SiAlScON glass (23 at.% Si, 10.7 at.% Al, 4.6 at.% Sc, 47.5 at.% O and 14.2 at.% N) by ML-DFT-r2SCAN (remark: a learned potential made the glass) → predicted band gap (tail states included) 3.3 eV
amorphous Si89Mg11 oxynitride with 29% N by ML-DFT-r2SCAN (remark: a learned potential made the glass) → predicted band gap (tail states included) 3.7 eV
amorphous Ga87La13 oxynitride with 10% N by ML-DFT-HSE06 (remark: a learned potential made the glass) → predicted band gap (tail states included) 3.8 eV
AlSiSrON glass (19 at.% Al, 15.5 at.% Si, 4.3 at.% Sr, 55.6 at.% O and 5.5 at.% N) by ML-DFT-HSE06 (remark: a learned potential made the glass) → predicted band gap (tail states included) 4.7 eV
amorphous Ti54Sb46 oxynitride with 23% N by ML-DFT-r2SCAN (remark: a learned potential made the glass) → predicted band gap (tail states included) 2.0 eV
Se-Sb-As glass (12 at.% Sb and 8 at.% As, balance Se) by ML-DFT-HSE06 (remark: a learned potential made the glass) → predicted energy gap excluding band tails 1.8 eV
Te-As-Sb glass (28 at.% As and 3 at.% Sb, balance Te) by ML-r²SCAN+D3 (remark: a learned potential made the glass) → predicted energy gap excluding band tails 0.9 eV
amorphous Si36Al26Y19La19 oxide by ML-DFT-HSE06 (remark: a learned potential made the glass) → predicted band gap (tail states included) 5.6 eV
Te-Se-As-Si glass (24 at.% Se, 18 at.% As and 10 at.% Si, balance Te) by ML-r²SCAN+D3 (remark: a learned potential made the glass) → predicted energy gap excluding band tails 1.2 eV
Ga-Ge-S-N glass (29 at.% Ge, 21 at.% S and 19 at.% N, balance Ga) by ML-DFT-HSE06 (remark: a learned potential made the glass) → predicted energy gap excluding band tails 2.1 eV
silicon yttrium aluminum oxide glass (Y/(Si+Y+Al) = 0.35, Al/(Si+Y+Al) = 0.1) by ML-DFT-r2SCAN (remark: a learned potential made the glass) → predicted band gap (tail states included) 4.7 eV
Se-Ga-As glass (22 at.% Ga and 3 at.% As, balance Se) by ML-r²SCAN+D3 (remark: a learned potential made the glass) → predicted energy gap excluding band tails 1.3 eV
amorphous Ga81Mg19 oxynitride with 19% N by ML-DFT-HSE06 (remark: a learned potential made the glass) → predicted band gap (tail states included) 3.4 eV
Sb-S-Si-Ga glass (31 at.% S, 19 at.% Si and 14 at.% Ga, balance Sb) by ML-DFT-HSE06 (remark: a learned potential made the glass) → predicted energy gap excluding band tails 1.7 eV
Ge-S-Si glass (28 at.% S and 16 at.% Si, balance Ge) by ML-DFT-HSE06 (remark: a learned potential made the glass) → predicted energy gap excluding band tails 1.7 eV
amorphous Sb83Ta17 oxynitride with 5% N by ML-DFT-HSE06 (remark: a learned potential made the glass) → predicted band gap (tail states included) 3.2 eV